ML-HSE06 on a learned potential's paths predicts that Pb migration by the vacancy mechanism in PbSe (space group F-43m) (charge: 2, path: the easiest) has a migration energy barrier of 0.64 eV.
ML-r2SCAN predicts that ScHfFeRh (space group P4mm, #99) has an ωp of 3.23 eV.
ML-r2SCAN gives Sc2Ir5AlSi2 (space group P4/mbm, #127) a ΔEf of -1.04 eV/atom.
ML-r2SCAN+rVV10 predicts that AgAuSn3AsTe4 (space group P-1, #2) has a G of 18.8 GPa.